non-crystalline 50.3HfO2-32.7TiO2-9.4Al2O3-7.6La2O3 (mol%); ML-r²SCAN+rVV10 (remark: a learned potential made the glass); density 6.70 g cm⁻³
amorphous As12Ge11Se73Te4; ML-r²SCAN+rVV10 (remark: a learned potential made the glass); density 4.32 g cm⁻³